Approximate values from a learned model for real and hypothetical materials (not simulated directly).

When a-Ge₅₃Te₄₀Sb₇ is calculated with an ML model of a learned potential, the mass per unit volume is 5.36 g/cc.